Machine-learning estimates, not calculations

P63/mmc Mg(10-10) on R-3m PdCoO2(0001); ML-estimated r2SCAN+rVV10; work of separation W_sep: 4.57 J/m²
CoO (100) [Fm-3m]/ZnCl2 (100) [Pna2_1]; ML-estimated r2SCAN+rVV10; work of separation W_sep: 0.79 J/m²
Ru (0001) [P6_3/mmc]/LaCuOSe (101) [P4/nmm]; ML-estimated r2SCAN+rVV10 (remark: this method failed a lab check: work of separation); work of separation W_sep: 1.99 J/m²
Pna21 ZnSiN2(100) on P63mc GaN(10-10); ML-estimated r2SCAN+rVV10; work of separation W_sep: 3.97 J/m²
CoAl2O4 (110) [Fd-3m]/KPrO2 (10-14) [R-3m]; ML-estimated r2SCAN+rVV10; work of separation W_sep: 1.16 J/m²
PdGa (110) [P2_13]/AlAsO4 (01-12) [P3_121]; ML-estimated r2SCAN+rVV10 (remark: this method failed a lab check: work of separation); work of separation W_sep: 1.43 J/m²
Mo3Ge (110) [Pm-3n]/ScF3 (110) [Pm-3m]; ML-estimated r2SCAN+rVV10 (remark: this method failed a lab check: work of separation); work of separation W_sep: 0.93 J/m²
Ta2C (0001) [P-3m1]/Co2Si (101) [Pnma]; ML-estimated r2SCAN+rVV10; work of separation W_sep: 5.82 J/m²